# Learned estimates of DFT results for known or invented materials

compound & symmetry & system & method & remark & result \\
\hline
MgLi$_2$F$_4$ & R-3m, no. 166 & - & ML-hybrid DFT (HSE06) & - & clamped-ion dielectric permittivity ε(∞) 1.9 \\
Zr-Si-Ta-O glass (cation ratio Zr:Si:Ta = 44:35:21) & - & - & ML-DFT (r2SCAN) & a learned potential made the glass & dielectric constant κ (static) 13 \\
MoLaN$_3$ & R3c, no. 161 & - & ML-r²SCAN+rVV10 & - & average lattice thermal conductivity κ$_L$ at 300 K without isotope scattering (Boltzmann transport equation, r2SCAN) 6 W/(m K) \\
Cd$_9$Zn$_6$U$_5$O$_{30}$ & R32, no. 155 & - & ML-TASK & - & predicted band gap 2.2 eV \\
PtSe$_2$ monolayer contacted by TiN(110) & - & - & ML-r²SCAN+rVV10 with HSE06 band edges & this method failed a lab check & electron Schottky barrier 0.8 eV \\
TiNa$_2$O$_3$ & Fddd, no. 70 & - & ML-DFT (r2SCAN) & without LO-TO splitting & highest optical phonon frequency at Γ 729 cm^-1 \\
GeSe$_2$S$_6$ & P2$_1$/c, no. 14 & S self-interstitial & ML-DD-RSH-CAM & further charges may be stable & (+1/0) donor level above the valence band 0.8 eV \\
melt-quenched amorphous Si–La–O–N (30.4 at.% Si, 4.1 at.% La, 62.2 at.% O and 3.3 at.% N) & - & - & ML-hybrid DFT (HSE06) & a learned potential made the glass & predicted electronic band gap taking tail states into account 5.2 eV \\
Au$_{18}$Rh$_2$Lu$_5$Ca$_5$ & I4mm, no. 107 & (1 0 0) face & ML-DFT (r2SCAN) & - & ΔE_CO* (r2SCAN) -1.8 eV \\
Co$_3$Zn$_4$La$_{12}$Ba$_6$Si$_{11}$ & C2/c, no. 15 & - & ML-DFT (r2SCAN) & - & K$_0$ 44 GPa \\
UNaICl$_4$ & C2/m, no. 12 & - & ML-hybrid DFT (HSE06) & - & predicted band gap 3.0 eV \\
PdFeAsO$_6$ & Ima2, no. 46 & - & ML-r²SCAN+U and HSE06 & - & total (electronic + ionic) dielectric constant 15 \\